Estimates from a network trained on simulations for materials that may not exist

With ML-r2SCAN+rVV10, we obtain for NbS<sub>3</sub> in bilayer form (remark: this method failed a lab check) a work of separation of 0.337 J/m². Calculations on the (11-28) surface of Hf2PdB2 (P63/mmc) with ML-DFT (r2SCAN) yield a work function of 4.01 eV. Calculations on AgHgSbS3 (R-3) with ML-r2SCAN+D4 yield a bulk modulus of 33.1 GPa. With ML-r2SCAN+rVV10, we obtain for PbAlO3Br (Pnma) a hole mass of 1.99 m_e. Calculations on bilayer Sn2CdSe4 with ML-r2SCAN+rVV10 (remark: this method failed a lab check) yield a work of separation of 0.369 J/m². With ML-DFT (r2SCAN), we obtain for the (100) surface of Os<sub>21</sub>Ge<sub>2</sub>B<sub>6</sub> (Fm-3m) a work function of 4.96 eV. Calculations on SrGeN (R-3m) with ML-DFT (r2SCAN) yield a bulk modulus of 64 GPa. With ML-DFT (r2SCAN), we obtain for amorphous La61Y24Si15 oxide (remark: a learned potential made the glass) a static dielectric constant of 21.3.